Output of a DFT surrogate for possibly hypothetical materials (not simulated directly).

At the ML-r²SCAN level, a dilute Zn solute in Nb in Im-3m shows an impurity solution energy relative to its pure element of -0.06 eV.

At the ML-r2SCAN with HSE06 band edges level, a Br-on-Se substitution (Br_Se) in Ag2ZnGeSe4 in I-4, No. 82 (under the most favorable growth conditions for the defect) (remark: further charges may be stable) shows an E_form (EF at midgap) of 0.86 eV.

At the ML-r²SCAN level, Ga solute in Ag at 800 K shows a free energy of grain boundary segregation of -0.19 eV.

At the ML-r²SCAN level, amorphous SiO2/HfO2 with an oxide layer of 75% Pr and 25% Nd (remark: a learned potential made the glass; this method failed a lab check; the HfO2 is largely crystalline) shows a Vth shift of -0.608 V.

According to ML-r²SCAN, ZrNi on GaN(000-1) has an interfacial energy γ of -0.30 J/m^2.

At the ML-HSE level, P2S5 in Pccn, No. 56 shows a formation enthalpy of -0.22 eV atom⁻¹.

At the ML-r²SCAN level, Mn in Cu at 450 K shows a free energy of grain boundary segregation of -0.24 eV.

At the ML-r²SCAN level, largely disordered TaTi on amorphous HfO2 (remark: a learned potential made the glass) shows an unrelaxed interfacial separation energy per unit area of 4.06 J/m^2.